Machine-learning estimates for known or invented materials (not first-principles results).

Crystal, Symmetry, Functional, Remark, Result
In0.3125Ga0.6875As0.0625Sb0.9375/Hg0.375Zn0.625S0.0625Se0.9375 on InP(001), -, ML-HSE06 + SOC, this method failed a lab check, valence band step from Hg₀.₃₇₅Zn₀.₆₂₅S₀.₀₆₂₅Se₀.₉₃₇₅ to In₀.₃₁₂₅Ga₀.₆₈₇₅As₀.₀₆₂₅Sb₀.₉₃₇₅ 1.41 eV
BiGeW, No. 156, ML-r2SCAN, -, estimated energy gap 0.00 eV